Surrogate-model predictions

| crystal | functional | remark | work of separation [J/m²] |
|---|---|---|---|
| R3̄m PdCoO₂ (011̄2) deposited on P6₃/mcm Y₅Si₃ (101̄0) | estimated r²SCAN+rVV10 | - | 3.36 |
| I4₁md NbP (001) deposited on Pna2₁ CdP₂ (100) | estimated r²SCAN+rVV10 | this method failed a lab check: work of separation | 2.45 |
| Pnma Fe₃C (110) deposited on C2/m MgV₂O₆ (001) | estimated r²SCAN+rVV10 | this method failed a lab check: work of separation | 1.61 |
| Pnma TiSi (210) deposited on Pm3̄n Cr₃Si (100) | estimated r²SCAN+rVV10 | - | 3.6 |
| Pmmn Cu3Al(100) on Pnnm OsSb2(010) | estimated r²SCAN+rVV10 | this method failed a lab check: work of separation | 1.8 |
| Fd3̄m LaNi₂ (110) deposited on P4/mmm TiAl (101) | estimated r²SCAN+rVV10 | - | 3.15 |
| Fd3̄m SrPd₂ (110) deposited on Fm3̄m RbCl (110) | estimated r²SCAN+rVV10 | this method failed a lab check: work of separation | 0.49 |
| P-3m1 CaMg2As2(0001) on I4/m CsAgO(110) | estimated r²SCAN+rVV10 | - | 0.85 |
| P6₃/mmc Nd (0001) deposited on C2/m Y₂Si₂O₇ (110) | estimated r²SCAN+rVV10 | this method failed a lab check: work of separation | 1.1 |
| Fm3̄m Ni (100) deposited on P2₁/m MoTe₂ (001) | estimated r²SCAN+rVV10 | - | 1.67 |
| Pm3̄m YPd₃ (100) deposited on P2₁/m MoTe₂ (001) | estimated r²SCAN+rVV10 | - | 1.56 |
| I4/mcm Mo₅Ge₃ (101) deposited on I4/mcm CuAl₂ (211) | estimated r²SCAN+rVV10 | - | 3.13 |
| P4₂/mnm IrO₂ (110) deposited on P4/mmm PdHg (110) | estimated r²SCAN+rVV10 | - | 1.57 |
| Fm3̄m AcH₂ (111) deposited on P6₃/mmc Mg (101̄0) | estimated r²SCAN+rVV10 | - | 1.09 |
| P6/mmm BaAg₅ (112̄1) deposited on Pna2₁ MgGeN₂ (010) | estimated r²SCAN+rVV10 | this method failed a lab check: work of separation | 1.3 |
| Pb (111)/Sb₂O₃ (100) interface | estimated r²SCAN+rVV10 | this method failed a lab check: a work of adhesion's change between two substrates | 0.21 |
| F4̄3m AlP (100) deposited on R3̄m NaInS₂ (101̄4) | estimated r²SCAN+rVV10 | - | 1.07 |
| P6/mmm ScB₂ (101̄1) deposited on Fd3̄m Ge (111) | estimated r²SCAN+rVV10 | this method failed a lab check: work of separation | 2.17 |
| Fm3̄m Ag (100) deposited on Cmcm ZrGe₂ (010) | estimated r²SCAN+rVV10 | - | 2.33 |
| Pnma Ca2Si(001) on Pnnm RuP2(010) | estimated r²SCAN+rVV10 | - | 1.74 |
| P4/mbm Nb3B2(100) on Pm-3m NiAl(110) | estimated r²SCAN+rVV10 | - | 4.07 |
| Pnma LaGaO₃ (110) deposited on Pnma LaFeO₃ (110) | estimated r²SCAN+rVV10 | - | 3.22 |
| I4/mmm SnF4(001) on P42/nmc HgI2(001) | estimated r²SCAN+rVV10 | - | 0.15 |
| P6̄m2 WC (101̄0) deposited on Fdd2 Sr₃P₄ (110) | estimated r²SCAN+rVV10 | this method failed a lab check: work of separation | 1.88 |
| I4̄2m Cu₂CdSnS₄ (001) deposited on Ibam SiS₂ (110) | estimated r²SCAN+rVV10 | - | 0.19 |
| Fm-3m Rb2O(111) on Pnnm In4Se3(010) | estimated r²SCAN+rVV10 | - | 0.29 |
| P6₃/mmc Sr (101̄0) deposited on Fm3̄m LiI (100) | estimated r²SCAN+rVV10 | this method failed a lab check: work of separation | 0.35 |
| P6₃/mmc C (0001) deposited on P3̄m1 SrMg₂Bi₂ (0001) | estimated r²SCAN+rVV10 | this method failed a lab check: work of separation | 0.26 |
| P6̄m2 WC (112̄0) deposited on Pbam Ca₂SnO₄ (010) | estimated r²SCAN+rVV10 | this method failed a lab check: work of separation | 2.59 |
| P63/mmc Tm(10-10) on Fm-3m TiN(100) | estimated r²SCAN+rVV10 | - | 2.41 |
| F-43m InSb(110) on Fm-3m Li2Te(110) | estimated r²SCAN+rVV10 | - | 0.74 |
| Rh (001)/TiAl-ended Ti₃AlN (001) interface | estimated r²SCAN+rVV10 | this method has passed no lab check, and failed one on pairs that react | 5.13 |